At the ML-r2SCAN+rVV10 level, P63/mmc AlTi4N3(0001) on Fm-3m Al(110) (remark: this method failed a lab check) shows a work of separation (WoS) of 3.8 J m-2.
At the ML-r2SCAN+rVV10 level, I4/mmm Ba2SnO4(001) on F-43m InP(110) (remark: this method failed a lab check) shows a work of separation (WoS) of 0.5 J m-2.